Surrogate-model predictions

Crystal	Functional	Remark	Interfacial work of separation [J/m²]
CoAl(110) deposited on Ag₃PO₄(110)	surrogate r2SCAN+rVV10	this method failed a lab check: work of separation	2.1
AgAlTe₂(101) deposited on BiI₃(01-12)	surrogate r2SCAN+rVV10	-	0.4
BaZrO₃(100) deposited on CaNb₂O₄(100)	surrogate r2SCAN+rVV10	-	1.3
Cr₂AlC(10-10) deposited on ScSi(010)	surrogate r2SCAN+rVV10	-	1.8
interface between W(110) and ZnAl₂O₄(001)	surrogate r2SCAN+rVV10	this method failed a lab check: a work of adhesion's change between two substrates	1.6
LiZn(110) deposited on BaAgP(10-10)	surrogate r2SCAN+rVV10	this method failed a lab check: work of separation	1
V₃S(110) deposited on TbAs(100)	surrogate r2SCAN+rVV10	-	1.9
C2/m Ta2Te3(20-1) on I4/mmm Sr4P2O(001)	surrogate r2SCAN+rVV10	this method failed a lab check: work of separation	0.6